SrMnO3 (strontium manganese trioxide) in P6_3cm / ML-r2SCAN+U and HSE06 / static dielectric constant ε0: 16.4
SrMnDy2O6 in P2_12_12 / ML-r2SCAN+U and HSE06 / static dielectric constant ε0: 18.0